crystal; space group; method; remark; result
orthorhombic GdSbCo2O6(120) slab; Pmn2_1; ML-DFT (r2SCAN); -; ionization potential 4.77 eV
orthorhombic BaNGa2; Cmcm; ML-DFT (r2SCAN); -; estimated band gap 0.00 eV
(SiO2)0.81(HfO2)0.19 glass; -; ML-r2SCAN+rVV10; a learned potential made the glass; Young's modulus 69 GPa
amorphous Si43La37Al20 oxide; -; ML-DFT (r2SCAN); a learned potential made the glass; formation energy -3.30 eV/atom
Sn-ended Ti2SnC (0001)/Au (111) interface; -; ML-r2SCAN+rVV10; this method failed a lab check; work of separation 1.92 J/m²
La2O2(O2); C2/m; ML-hybrid DFT (HSE06); without LO-TO splitting; highest zone-center phonon frequency 914 cm⁻¹
orthorhombic Na2Th2Rh5Sn5(110) slab; Amm2; ML-r2SCAN+rVV10; -; work function 3.59 eV
amorphous SiO2/HfO2 with a mixed-oxide dipole layer (75% Gd, 25% Ag); -; ML-DFT (r2SCAN); "a learned potential made the glass; this method failed a lab check; the HfO2 is largely crystalline"; threshold shift -0.717 V